Estimates from a network trained on simulations (not simulated directly)

According to ML-r2SCAN, SrAuSn2 (C2/m) has a predicted band gap of 0.00 eV.

At the ML-r2SCAN level, RaSn(BSe3)2 (R-3) shows a hole mass of 1.02 m_e.

According to ML-r2SCAN with HSE06 band edges, the AlN(0001̄)/Ca interface (remark: this method failed a lab check) has an electron barrier of 2.41 eV.

At the ML-HSE06 level, Na₆Zn₈P₃H₁₂F₂₇ (P1̄, no. 2) shows a predicted band gap of 4.86 eV.